amorphous germanium-sulfur (51 at.% Ge and 49 at.% S)
functional: ML-HSE06 hybrid DFT
remark: a learned potential made the glass
estimated electronic band gap ignoring tail states: 2.05 eV

amorphous Ge27As4Te69
functional: ML-HSE06 hybrid DFT
remark: a learned potential made the glass
estimated electronic band gap ignoring tail states: 1.24 eV

amorphous Si52La31Ta14Al3 oxide
functional: ML-r2SCAN meta-GGA
remark: a learned potential made the glass
estimated band gap Eg including band-tail states: 4.28 eV

a-Al26.5Ta5.9Si4.4O63.2
functional: ML-HSE06 hybrid DFT
remark: a learned potential made the glass
estimated band gap Eg including band-tail states: 5.15 eV